Machine-learning estimates, not calculations

## polar orthorhombic HfO2 (space group Pca21, No. 29), Sc dopant on a Hf site paired with an Ag dopant on a Hf site
ML-HSE06 results
remark: shallow levels aren't counted
transition level above valence band (-1/-2): 1.25 eV